These calculated values have been blurred a little, so none is exact.

The value we adopt for the approximate r²SCAN E_seg (relative to bulk In0.5Ga0.5As) of C substituting for As or P at the In0.5Ga0.5As/InP(001) interface (at a coverage of 1.43 × 10¹⁴ atoms cm⁻²) is about 0.05 eV.
Result for a boron–vacancy defect pair (B_C–V_Si) in 4H-SiC (P6_3mc, hexagonal) (remark: B_C–v_Si(-1) can rearrange into a lower defect; B_C–v_Si can rearrange into a lower defect; v_Si can rearrange into a lower defect), approximate r²SCAN level, binding energy of the complex ((B_C–V_Si) (q = -1) formed from B_C (q = -1) + V_Si (q = 0), > 0 is attractive): about 1.5 eV.
Here the CBO (Ge − Si) for the Ge/Si(110) heterojunction is given by approximate HSE06 as -0.04 eV.
Turning to Cr_i diffusion in diamond-cubic Si (1+ charge state, unpaired electrons: 5), the approximate HSE06 migration barrier for 3D percolation amounts to about 0.88 eV.
In the case of Ag with Tl in solid solution (900 K), the ΔG_seg at grain boundaries from approximate r²SCAN is -0.19 eV.
In approximate HSE06, the migration barrier along [0 1 0] associated with S migration by the vacancy mechanism in Ga2O3 (C2/m, β-phase, on O's site, paired with a vacancy of O, charge +2) is 2.40 eV.
Checked the approximate HSE06 + spin-orbit coupling CBO (Al0.9375Ga0.0625As0.9375Sb0.0625 − In0.125Al0.875P) for In0.125Al0.875P/Al0.9375Ga0.0625As0.9375Sb0.0625 on GaAs(001) and got about 0.28 eV.
For the Ge/Si(110) heterojunction with Li incorporated interstitially at the interface (at a coverage of 1.59 × 10¹⁴ atoms cm⁻²), the approximate r²SCAN dopant segregation energy (interface minus Ge bulk) is about 0.0 eV.
Approximate HSE06 binding energy of the complex (neutral pair from neutral constituents, > 0 is attractive) for a selenium–tellurium defect pair (Se_Si–Te_Si) in c-Si: about 1.3 eV.
Q: What is the approximate HSE06 binding energy of the complex (neutral pair from neutral constituents, > 0 is attractive) for a silicon–vacancy defect pair (Si_Ga–V_Ga) in InGaZnO4 (P2/m, monoclinic, alloy with ordered site occupancy) (remark: Si_Ga–v_Ga can rearrange into a lower defect; the host may rearrange around v_Ga(0); v_Ga can rearrange into a lower defect)? A: about 2.07 eV.
Note that the approximate r²SCAN+rVV10 work of separation (WoS) for a film of monoclinic NdSe2(100) on orthorhombic Sr3P4(100) is about 0.71 J m⁻².
When In0.5Al0.5As/In0.875Ga0.125P on InP(001) is treated with approximate HSE06 + spin-orbit coupling, the VBO (In0.5Al0.5As − In0.875Ga0.125P) is 0.01 eV.
The binding energy of the complex ((Ga_Hf–Mg_Hf) (q = -5) formed from Ga_Hf (q = -3) + Mg_Hf (q = -2), > 0 is attractive) obtained with approximate HSE06 for a gallium–magnesium defect pair (Ga_Hf–Mg_Hf) in HfZrO4 (Pc, monoclinic, alloy with ordered site occupancy) (remark: some electrons of Ga_Hf–Mg_Hf(-5) may be the host's own; Ga_Hf–Mg_Hf(-5) may not be converged; the host may rearrange around Ga_Hf–Mg_Hf(-5); some electrons of Ga_Hf(-3) may be the host's own; the host may rearrange around Ga_Hf(-3)) is -0.58 eV.
For an a-Hf0.7Si0.3O1.45N0.36/4H-SiC stack (remark: a learned potential made the glass), the approximate r²SCAN with hybrid band edges VBO (4H-SiC − Hf0.7Si0.3O1.45N0.36) is about 0.98 eV.
Checked the approximate HSE06 metastable transition level ε(+3/+4) measured from the VBM for a nitrogen–hydrogen defect pair (N_O–H_i) in cubic Sc2O3 and got about 1.0 eV.
For the band offset shift (Si0.5Ge0.5 − Ge) of C in place of Ge or Si at the interface of Si0.5Ge0.5 on Ge(001) (1.55×10¹⁴ per cm²) (remark: the alloy is an ordered stand-in), approximate HSE06 yields about 0.00 eV.
For reference, the approximate r²SCAN with hybrid band edges CBO (Zn0.9Y0.1O0.64N0.27 − GaN) for an a-Zn0.9Y0.1O0.64N0.27/GaN stack (remark: a learned potential made the glass; this method failed a lab check: barrier for electrons) is -0.7 eV.
For the metastable transition level ε(-4/-3) measured down from the CBM for a titanium vacancy (V_Ti) in anatase TiO2 (I4_1/amd, tetragonal), the approximate HSE06 value is about 2.25 eV.
